Estimated by a model fitted to DFT

Pd on Si's site next to Pt on Si's site in diamond cubic Si (Fd-3m) was studied in estimated hybrid DFT (HSE06), where its association energy (Pd(Si)^{×} + Pt(Si)^{×} ⇌ (Pd(Si)-Pt(Si))^{×}, positive = bound) equals 1.22 eV.
Within ML-hybrid DFT (HSE06), a Mg–Be defect pair (Mg(Mo)–Be(i)) in 2H-MoS2 is found to have an association energy (Mg(Mo)′′ + Be(i)^{••} ⇌ (Mg(Mo)-Be(i))^{×}, positive = bound) of 2.31 eV.
Within ML-hybrid DFT (HSE06), a C–N defect pair (C(Zr)–N(O)) in baddeleyite (ZrO2) is found to have an association energy (neutral pair from neutral constituents, positive = bound) of 1.25 eV.
A Fe–Sc defect pair (Fe(Si)–Sc(Si)) in ZrSiO4 (I4_1/amd, tetragonal) was studied in estimated hybrid DFT (HSE06), where its association energy (Fe(Si)^{•} + Sc(Si)′ ⇌ (Fe(Si)-Sc(Si))^{×}, positive = bound) equals 0.51 eV.
Within ML-predicted hybrid DFT (HSE06), B on Zn's site next to a vacancy of Zn in B4 ZnO is found to have an association energy (neutral pair from neutral constituents, positive = bound) of 2.88 eV.
An Al–vacancy defect pair (Al(Hf)–V(Hf)) in ferroelectric orthorhombic HfO2 was studied in estimated hybrid DFT (HSE06), where its association energy (neutral pair from neutral constituents, positive = bound) equals 1.16 eV.
Within surrogate hybrid DFT (HSE06), a Fe–S defect pair (Fe(Ga)–S(As)) in cubic GaAs is found to have an association energy (Fe(Ga)′ + S(As)^{•} ⇌ (Fe(Ga)-S(As))^{×}, positive = bound) of 0.68 eV.
A Sn–Mn defect pair (Sn(La)–Mn(i)) in hexagonal La2O3 (P-3m1, trigonal) was studied in ML-predicted hybrid DFT (HSE06), where its association energy (Sn(La)′ + Mn(i)^{•} ⇌ (Sn(La)-Mn(i))^{×}, positive = bound) equals 1.21 eV.
Within ML-hybrid DFT (HSE06), a Lu–Ta defect pair (Lu(Y)–Ta(Y)) in bixbyite Y2O3 is found to have an association energy (Lu(Y)^{×} + Ta(Y)′′ ⇌ (Lu(Y)-Ta(Y))′′, positive = bound) of 0.18 eV.
S on P's site next to interstitial Cu in zinc-blende InP (F-43m) was studied in surrogate hybrid DFT (HSE06), where its association energy (neutral pair from neutral constituents, positive = bound) equals -0.28 eV.
A vacancy–Fe defect pair (V(B)–Fe(i)) in h-BN was studied in estimated hybrid DFT (HSE06), where its association energy (V(B)′ + Fe(i)^{×} ⇌ (V(B)-Fe(i))′, positive = bound) equals 5.87 eV.
Within estimated hybrid DFT (HSE06), P on C's site next to interstitial K in C (Fd-3m) is found to have an association energy (P(C)^{×} + K(i)^{•} + 2 e⁻ ⇌ (P(C)-K(i))′, positive = bound) of 1.41 eV.
Within ML-estimated hybrid DFT (HSE06), C on O's site next to F on O's site in rutile SnO2 (P42/mnm) is found to have an association energy (E_F at the VBM, positive = bound) of -1.66 eV.
Ge on Si's site next to interstitial Mn in 3C-SiC (F-43m) was studied in ML-estimated hybrid DFT (HSE06), where its association energy (Ge(Si)^{×} + Mn(i)^{×} ⇌ (Ge(Si)-Mn(i))^{×}, positive = bound) equals -0.06 eV.
A Fe–Nb defect pair (Fe(Be)–Nb(Be)) in wurtzite BeO was studied in estimated hybrid DFT (HSE06), where its association energy (Fe(Be)^{•} + Nb(Be)^{•••} ⇌ (Fe(Be)-Nb(Be))^{••••}, positive = bound) equals -2.1 eV.
Within ML-estimated hybrid DFT (HSE06), a W–Cl defect pair (W(Hf)–Cl(i)) in zircon-type HfSiO4 is found to have an association energy (W(Hf)^{•} + Cl(i)^{×} ⇌ (W(Hf)-Cl(i))^{•}, positive = bound) of 1.33 eV.